Estimated by a model fitted to DFT

Formula, Space group, System, Theory, Remark, Result
monoclinic HfO2, P21/c, nearest-neighbor pair of a F interstitial and a B atom occupying a Hf site, ML-estimated HSE06, shallow levels aren't counted, ε(-2/-3) − E_V 5.52 eV
3C-SiC, F-43m, B on Si's site next to Be on Si's site, ML-estimated HSE06, shallow levels aren't counted, 0/-1 ionization level above the VBM 0.49 eV